Estimated by a model fitted to DFT

tetragonal HfO2 (001) covered by Ru (10-11) | surrogate r2SCAN+rVV10 (remark: this method failed a lab check: work of separation) | separation work: 1.67 J/m²
Ta-terminated TaB2 (0001) with a CuPd (110) overlayer | surrogate r2SCAN+rVV10 (remark: this method has passed no lab check, and failed one on pairs that react) | ideal work of separation (W_sep): 4.85 J/m²
Ca (100) covered by ThTe (111) | surrogate r2SCAN+rVV10 | separation work: 1.1 J/m²
I4/mmm Sr3Ti2O7(001) on R-3m AgScO2(0001) | surrogate r2SCAN+rVV10 | separation work: 1.11 J/m²